1. Ca2NiBi3Ge4 (P-4m2): ML-r2SCAN meta-GGA volume-specific absorption cross-section σ_abs/V of a small sphere in H₂O (400–700 nm) 14.0 μm²/μm³
2. Sr2Pd4In3Hg (P-4m2): ML-r2SCAN meta-GGA volume-specific absorption cross-section σ_abs/V of a small sphere in H₂O (400–700 nm) 34.7 μm²/μm³
3. Mg4Au3In (Immm): ML-r2SCAN meta-GGA volume-specific absorption cross-section σ_abs/V of a small sphere in H₂O (400–700 nm) 9.5 μm²/μm³
4. AuMg2 (Pnma): ML-r2SCAN meta-GGA volume-specific absorption cross-section σ_abs/V of a small sphere in H₂O (400–700 nm) 13.3 μm²/μm³
5. FeCoTe6Rh2 (Ama2): ML-r2SCAN meta-GGA volume-specific absorption cross-section σ_abs/V of a small sphere in H₂O (400–700 nm) 13.7 μm²/μm³
6. Sr8Mg21Rh3 (C222): ML-r2SCAN meta-GGA volume-specific absorption cross-section σ_abs/V of a small sphere in H₂O (400–700 nm) 28.3 μm²/μm³
7. Sc7Rh2Ca2 (Imm2): ML-r2SCAN meta-GGA volume-specific absorption cross-section σ_abs/V of a small sphere in H₂O (400–700 nm) 21.8 μm²/μm³
8. YTm2Ta2Be2Rh5 (Pbam): ML-r2SCAN meta-GGA volume-specific absorption cross-section σ_abs/V of a small sphere in H₂O (400–700 nm) 14.0 μm²/μm³
9. Ca8MgCoIr6Pd2 (P4/mmm): ML-r2SCAN meta-GGA volume-specific absorption cross-section σ_abs/V of a small sphere in H₂O (400–700 nm) 27.1 μm²/μm³
10. HfRh (P21/m): ML-r2SCAN meta-GGA volume-specific absorption cross-section σ_abs/V of a small sphere in H₂O (400–700 nm) 13.6 μm²/μm³
11. CoNiMg2 (I4/mmm): ML-r2SCAN meta-GGA volume-specific absorption cross-section σ_abs/V of a small sphere in H₂O (400–700 nm) 20.3 μm²/μm³
12. La6HgSe3S2 (C2/m): ML-r2SCAN meta-GGA volume-specific absorption cross-section σ_abs/V of a small sphere in H₂O (400–700 nm) 29.8 μm²/μm³
13. TmIrSi2 (Cmcm): ML-r2SCAN meta-GGA volume-specific absorption cross-section σ_abs/V of a small sphere in H₂O (400–700 nm) 19.6 μm²/μm³
14. Tl3Ni7Ga4 (C2/m): ML-r2SCAN meta-GGA volume-specific absorption cross-section σ_abs/V of a small sphere in H₂O (400–700 nm) 18.1 μm²/μm³
15. CuSc2B6 (P6/mmm): ML-r2SCAN meta-GGA volume-specific absorption cross-section σ_abs/V of a small sphere in H₂O (400–700 nm) 16.1 μm²/μm³
16. La2Zn7Al (P-4m2): ML-r2SCAN meta-GGA volume-specific absorption cross-section σ_abs/V of a small sphere in H₂O (400–700 nm) 18.2 μm²/μm³
17. Y6Sn2TeBi3 (C2/m): ML-r²SCAN+rVV10 volume-specific absorption cross-section σ_abs/V of a small sphere in H₂O (400–700 nm) 13.6 μm²/μm³
18. Y3CuZn2 (Cmmm): ML-r2SCAN meta-GGA volume-specific absorption cross-section σ_abs/V of a small sphere in H₂O (400–700 nm) 19.2 μm²/μm³
19. TbPt2Sn (P63/mmc): ML-r2SCAN meta-GGA volume-specific absorption cross-section σ_abs/V of a small sphere in H₂O (400–700 nm) 21.1 μm²/μm³
20. Mn4NiPd2Ru (F-43m): ML-r2SCAN meta-GGA volume-specific absorption cross-section σ_abs/V of a small sphere in H₂O (400–700 nm) 13.9 μm²/μm³
21. CuBi8 (C2/m): ML-r2SCAN meta-GGA volume-specific absorption cross-section σ_abs/V of a small sphere in H₂O (400–700 nm) 8.74 μm²/μm³
22. Zn3Sb3Te6PdF7 (P4/mmm): ML-r²SCAN+rVV10 volume-specific absorption cross-section σ_abs/V of a small sphere in H₂O (400–700 nm) 16.0 μm²/μm³
23. PbTe3 (I4/mmm): ML-r2SCAN meta-GGA volume-specific absorption cross-section σ_abs/V of a small sphere in H₂O (400–700 nm) 8.50 μm²/μm³
24. Mg5Mn2Ga10Fe4 (P4/mbm): ML-r2SCAN meta-GGA volume-specific absorption cross-section σ_abs/V of a small sphere in H₂O (400–700 nm) 11.3 μm²/μm³